Machine-learning estimates, not calculations

We ran estimated r2SCAN+rVV10 on hexagonal WC(11-20)/rhombohedral Ti2O3(0001) and found that its work of separation W_sep is 3.03 J m-2.
We ran estimated r2SCAN+rVV10 on Fm-3m Pt(110) on P6/mmm YSi2(10-11) and found that its work of separation W_sep is 4.47 J m-2.
When cubic FeRh(110)/tetragonal NbP(001) is calculated with estimated r2SCAN+rVV10, the work of separation W_sep is 4 J m-2.
When B2 YAg(110)/rhombohedral MnTiO3(01-12) is calculated with estimated r2SCAN+rVV10 (remark: this method failed a lab check: work of separation), the work of separation W_sep is 2.2 J m-2.
We ran estimated r2SCAN+rVV10 on stannite Ag2ZnSnS4(001)/monoclinic As2Te3(001) and found that its work of separation W_sep is 0.43 J m-2.
We ran estimated r2SCAN+rVV10 on I-42d MgSiAs2(001) on Pnnm FeAs2(101) and found that its work of separation W_sep is 1.92 J m-2.
We ran estimated r2SCAN+rVV10 on cubic Fe(100)/orthorhombic BaGeO3(001) (remark: this method failed a lab check: work of separation) and found that its work of separation W_sep is 0.77 J m-2.
We ran estimated r2SCAN+rVV10 on C49 ZrSi2(010)/rhombohedral Sb2Te3(0001) (remark: this method failed a lab check: work of separation) and found that its work of separation W_sep is 1.81 J m-2.
We ran estimated r2SCAN+rVV10 on tetragonal Sr2Nb5O9(001)/cubic ZrN(100) and found that its work of separation W_sep is 1.34 J m-2.
When α-MoB(001)/β-Zr2N2S(0001) is calculated with estimated r2SCAN+rVV10 (remark: this method failed a lab check: work of separation), the work of separation W_sep is 2.57 J m-2.
We ran estimated r2SCAN+rVV10 on hexagonal NbSi2(10-10)/cubic ScAl3(110) and found that its work of separation W_sep is 3.01 J m-2.
When Cmcm CaSO4(010) on Pca21 HfO2(100) is calculated with estimated r2SCAN+rVV10, the work of separation W_sep is 0.9 J m-2.
When AlB2-type YSi2(11-20)/rhombohedral RbDyS2(11-20) is calculated with estimated r2SCAN+rVV10 (remark: this method failed a lab check: work of separation), the work of separation W_sep is 0.82 J m-2.
When monoclinic TiO(20-1)/cubic LaPb3(110) is calculated with estimated r2SCAN+rVV10, the work of separation W_sep is 1.34 J m-2.
When Ba(110) deposited on B-terminated aluminium diboride-structured HfB2(0001) is calculated with estimated r2SCAN+rVV10 (remark: this method has passed no lab check, and failed one on pairs that react), the work of separation W_sep is 3.14 J m-2.
When tetragonal Fe2B(001)/tetragonal Ca4As2O(001) is calculated with estimated r2SCAN+rVV10 (remark: this method failed a lab check: work of separation), the work of separation W_sep is 1.52 J m-2.